Fe3LaPt2 (Imma) by ML-r²SCAN => universal anisotropy 0.43
CaInSnY (Amm2) by ML-r²SCAN => universal anisotropy 0.53
Co3Au4In2 (C2/m) by ML-r²SCAN => universal anisotropy 2.01
Hg3Li6Tl (P2_1/m) by ML-r²SCAN => universal anisotropy 2.35
CaO9Sb4 (P2/c) by ML-r²SCAN => universal anisotropy 0.67
AgAuHf4 (P4/mmm) by ML-r²SCAN => universal anisotropy 0.95
Sc2GaFe3B3C (Cmmm) by ML-r²SCAN => universal anisotropy 0.37
BiNbZr (I4/mmm) by ML-r²SCAN => universal anisotropy 7.7
AsLa6S2Se3 (C2/m) by ML-r2SCAN+rVV10 => universal anisotropy 2.49
ReSi (P213) by ML-r²SCAN => universal anisotropy 0.30
Rh3W2Zn (P4/mmm) by ML-r²SCAN => universal anisotropy 0.54
F4MgO8V4 (P1) by ML-r2SCAN+U => universal anisotropy 2.11